Rough figures, taken from calculations and perturbed at random

4H-SiC in P63mc, interstitial O by approximate HSE06 hybrid DFT => ε(0/+) − E_v 0.82 eV
monoclinic ZrO2 in P21/c, pair made of Nb incorporated on the Zr sublattice and a F interstitial defect by approximate HSE06 hybrid DFT (remark: Nb_Zr–F_i can rearrange into a lower defect) => ε(2−/−) − E_v 4.56 eV